Estimates for ideal, clean interfaces

[estimated r2SCAN+rVV10] Nd2O2S(0001) on La2O2S(0001): work of separation per unit area = 2.01 J/m²
[estimated r2SCAN+rVV10] Sr3Ti2O7(001) on ilmenite-type CaSnO3(10-14): work of separation per unit area = 0.8 J/m²
[estimated r2SCAN+rVV10] P213 FeSi(110) on Fm-3m Li2Te(110): work of separation per unit area = 1.18 J/m²
[estimated r2SCAN+rVV10] Se(10-10) on CeO2(110): work of separation per unit area = 0.42 J/m²
[estimated r2SCAN+rVV10] ScRh3(110) on cubic GeTe(100) (remark: this method failed a lab check: work of separation): work of separation per unit area = 3.26 J/m²
[estimated r2SCAN+rVV10] LuRh2(111) on Ti2C(111): work of separation per unit area = 5.6 J/m²
[estimated r2SCAN+rVV10] Cu3Au(111) on CaMg2N2(0001) (remark: this method failed a lab check: work of separation): work of separation per unit area = 1.38 J/m²
[estimated r2SCAN+rVV10] Zr(0001)/Sc-terminated ScB2(11−21) interface (remark: this method has passed no lab check, and failed one on pairs that react): interface separation energy = 2.77 J/m²
[estimated r2SCAN+rVV10] WSi2(110) on ZrH2(101): work of separation per unit area = 2.92 J/m²
[estimated r2SCAN+rVV10] Fm-3m Ag(100) on Fm-3m ZrB12(110): work of separation per unit area = 2.33 J/m²
[estimated r2SCAN+rVV10] Bi(0001) on Co2Al9(101): work of separation per unit area = 1.19 J/m²
[estimated r2SCAN+rVV10] Ta2C(0001) on ZnGeN2(100) (remark: this method failed a lab check: work of separation): work of separation per unit area = 4.09 J/m²